Surrogate-model predictions

monoclinic HfO2, P–Ba defect pair (P(Hf)–Ba(Hf)) / ML-predicted HSE / complex binding energy for Ba(Hf)′′ + P(Hf)′ → (Ba(Hf)–P(Hf))′′′ (> 0 is attractive): 0.54 eV